{"compound": "rhombohedral Hf₂SrCaO₆", "space_group": "#148", "method": "ML-DFT (r2SCAN)", "B0 [GPa]": 127}
{"compound": "Mn5Si3 on InAs(001)", "method": "ML-DFT (r2SCAN)", "interface energy [J m-2]": 2.27}
{"compound": "monoclinic Sr₂Ge₂Sn", "space_group": "#15", "method": "ML-DFT (r2SCAN)", "formation enthalpy [eV per atom]": -0.63}
{"compound": "hexagonal VTi₇Se₈ (112̄6)", "space_group": "#187", "method": "ML-DFT (r2SCAN)", "H adsorption energy (r2SCAN) [eV]": -0.88}
{"compound": "triclinic ZnLu₃Sb₂AsSe", "space_group": "#1", "method": "ML-DFT (r2SCAN)", "shear elastic modulus [GPa]": 41.2}
{"compound": "tetragonal AgKO", "space_group": "#139", "method": "ML-DFT (r2SCAN)", "static dielectric constant ε0": 5.95}
{"compound": "monoclinic ZnNa₂GeO₄ (010)", "space_group": "#7", "method": "ML-r²SCAN+rVV10", "ionization potential (IP) [eV]": 5.66}
{"compound": "amorphous 83.7TeO₂-11Y₂O₃-5.2Al₂O₃ (mol%)", "method": "ML-r²SCAN with HSE06's shift", "remark": "a learned potential made the glass; this method failed a lab check", "predicted Tauc gap [eV]": 3.73}
{"compound": "MoIr/GaN (0001̄) metal-semiconductor junction", "method": "ML-r²SCAN with HSE06 band edges", "remark": "this method failed a lab check", "electron Schottky barrier [eV]": 1.11}
{"compound": "Dy5Mo(BO3)6", "space_group": "P-1", "system": "(023) surface", "method": "ML-DFT (r2SCAN)", "remark": "4f levels left out", "ionization potential (IP) [eV]": 4.59}
{"compound": "In₀.₅Al₀.₅P/In₀.₃₁₂₅Al₀.₂₅Ga₀.₄₃₇₅As (substrate: In₀.₃₁₂₅Ga₀.₆₈₇₅P(110))", "method": "ML-HSE06 + spin-orbit coupling", "remark": "this method failed a lab check", "valence band offset of In₀.₅Al₀.₅P with respect to In₀.₃₁₂₅Al₀.₂₅Ga₀.₄₃₇₅As [eV]": -0.81}
{"compound": "CuAl (001)/SrCuAs (101̄0)", "method": "ML-r²SCAN+rVV10 with HSE06 band edges", "remark": "this method failed a lab check", "electron Schottky barrier [eV]": 0.68}